Compound, Functional, Remark, Density (d) [g/cm^3]
silicon strontium oxynitride glass (Si0.77Sr0.23O0.592N0.785), ML-r²SCAN+rVV10, a learned potential made the glass, 3.26
amorphous Si42Ba36Al22 oxynitride with 36% N, ML-r²SCAN+rVV10, a learned potential made the glass, 4.08
In0.6Ga0.17Bi0.16K0.07O1.43 glass, ML-r²SCAN+rVV10, a learned potential made the glass, 6.69
In0.42Se0.37Zn0.12As0.09 glass, ML-r²SCAN+rVV10, a learned potential made the glass, 5.93
W0.78Pb0.22O2.56 glass, ML-r²SCAN+rVV10, a learned potential made the glass, 6.33
Te0.73Sn0.18Se0.09 glass, ML-r²SCAN+rVV10, a learned potential made the glass, 5.85
amorphous 40Ta₂O₅-20La₂O₃-40TiO₂ (mol%), ML-r²SCAN+rVV10, a learned potential made the glass, 6.69
amorphous Hf97Co3 oxynitride with 50% N, ML-r²SCAN+rVV10, a learned potential made the glass, 10.07